Rough figures, taken from calculations and perturbed at random

Compound, System, Functional, Remark, (+2/+1) defect level above the top of the valence band [eV]
monoclinic hafnium dioxide, Sr replacing Hf neighboring C replacing O, approximate HSE06 hybrid DFT, the host may rearrange around C_O–Sr_Hf(+1), 3.21